Approximate values from a learned model (not simulated directly):

We ran ML-r2SCAN+rVV10 on a film of SrMg2N2(0001) on AlB2(10-12) and found that its shortest distance across is 1.69 Å.